A fitted model's guesses (not calculations):

Ni₈Sb₂Al [Immm] by ML-DFT (r2SCAN) => compression modulus 171 GPa
CuSr₃Ba [Pm3̄m] by ML-DFT (r2SCAN) => compression modulus 16 GPa